formula & theory & remark & work of separation [J/m²] \\
\hline
Cu$_{2}$ZnGeSe$_{4}$ (001)/MgO (100) & ML-r2SCAN+rVV10 & this method failed a lab check & 0.57 \\
CaF$_{2}$ (111)/Ba$_{5}$Nb$_{4}$O$_{15}$ (0001) & ML-r2SCAN+rVV10 & this method failed a lab check & 0.45 \\
Fd-3m HfW2(100) on Fm-3m Cu(110), fit 4 & ML-r2SCAN+rVV10 & this method failed a lab check & 4.29 \\
hexagonal BN (0001)/MgSe$_{2}$ (100) & ML-r2SCAN+rVV10 & this method failed a lab check & 0.28 \\
CuSbS$_{2}$ (100)/BiPO$_{4}$ (10$\bar{1}$0) & ML-r2SCAN+rVV10 & this method failed a lab check & 0.39 \\
Pnma La2TiO5(010) on Im-3m W(110) & ML-r2SCAN+rVV10 & this method failed a lab check & 1.80 \\
Ba$_{3}$SiO$_{5}$ (112)/KPrO$_{2}$ (10$\bar{1}$4) & ML-r2SCAN+rVV10 & this method failed a lab check & 0.75 \\
Cmcm SrSn(111) on P-4m2 AlInAs2(001) [zincblende (100)] & ML-r2SCAN+rVV10 & this method failed a lab check & 1.01 \\
Cmce Ga(001) on Pnma Pd3B(010), fit 3 & ML-r2SCAN+rVV10 & this method failed a lab check & 3.13 \\
I-4 Ti3Ge(110) on F-43m AlSb(111)B & ML-r2SCAN+rVV10 & this method failed a lab check & 2.36 \\
YRh$_{2}$ (110)/SrMg$_{2}$N$_{2}$ (0001) & ML-r2SCAN+rVV10 & this method failed a lab check & 2.05 \\
V (100)/KNdTe$_{2}$ (10$\bar{1}$4) & ML-r2SCAN+rVV10 & this method failed a lab check & 1.36 \\